ML estimates (not simulated directly).

Fr2SnTe5Pt4 (Cmmm, #65)
functional: ML-HSE06
estimated band gap: 0.78 eV

SrLaZnRuO6 (Pc, #7), O diffusion via vacancies, ion charge: -2, path: the easiest
functional: ML-r²SCAN+U+rVV10 on a learned potential's paths
migration barrier: 0.79 eV